Surrogate-model predictions

monoclinic Co2Al9(101)/hexagonal NbSe2(0001) interface by ML-r2SCAN+rVV10 → interfacial work of separation 1.78 J m⁻²
Cd(0001)/Sr-terminated SrZrO3(010) (orthorhombic perovskite type) by ML-r2SCAN+rVV10 (remark: this method failed a lab check: a work of adhesion's change between two substrates) → interfacial work of separation 0.71 J m⁻²